According to ML-HSE06, a vanadium-on-tin substitution in tetragonal Mg₂SnSiAs₄ (I4̄) (remark: further charges may be stable) has a (−/0) CTL above the VBM of 0.54 eV.
According to ML-r2SCAN, cubic Ca₃Ni₂₀P₆ (Fm3̄m) has a mean linear CTE at 300 K of 13.0 ppm/K.